Estimates for ideal, clean interfaces

formula  functional  remark  result
Cmcm NbB(010) on Fm-3m InTe(111)  ML-estimated r2SCAN+rVV10  -  work of separation (WoS) 2.7 J/m^2
CuAl₂ (211) (I4/mcm) on a ScSe (100) (Fm-3m) substrate  ML-estimated r2SCAN+rVV10  -  work of separation (WoS) 1.32 J/m^2
ZnGeN₂ (100) (Pna2₁) on a CaZn₂As₂ (10-11) (P-3m1) substrate  ML-estimated r2SCAN+rVV10  -  work of separation (WoS) 1.08 J/m^2
Cd (0001) (P6₃/mmc) on an YCuO₂ (10-10) (P6₃/mmc) substrate  ML-estimated r2SCAN+rVV10  this method failed a lab check: work of separation  work of separation (WoS) 0.67 J/m^2
Sn (101) (I4₁/amd) on a LaZn₅ (10-10) (P6/mmm) substrate  ML-estimated r2SCAN+rVV10  -  work of separation (WoS) 1.94 J/m^2
Pt(111) on RhSi(110) (FeSi structure)  ML-estimated r2SCAN+rVV10  this method has passed no lab check, and failed one on pairs that react  interfacial cleavage energy 3.86 J/m^2
Cu₆Sn₅ (001) (C2/c) on a Hf₃Te₂ (001) (I4/mmm) substrate  ML-estimated r2SCAN+rVV10  -  work of separation (WoS) 0.62 J/m^2
NbN (10-10) (P-6m2) on an Y₂C₃ (110) (I-43d) substrate  ML-estimated r2SCAN+rVV10  -  work of separation (WoS) 2.55 J/m^2
Nb₂AlC (0001) (P6₃/mmc) on a Hf (0001) (P6₃/mmc) substrate  ML-estimated r2SCAN+rVV10  -  work of separation (WoS) 4.89 J/m^2
F-43m AlP(110) on Cmcm SnSe(010)  ML-estimated r2SCAN+rVV10  -  work of separation (WoS) 0.42 J/m^2
P6/mmm TiB2(10-11) on P63mc BeO(11-20)  ML-estimated r2SCAN+rVV10  this method failed a lab check: work of separation  work of separation (WoS) 0.78 J/m^2
Ta(110) on Pd-ended PdCoO2(0001) (delafossite structure)  ML-estimated r2SCAN+rVV10  this method has passed no lab check, and failed one on pairs that react  interfacial cleavage energy 6.02 J/m^2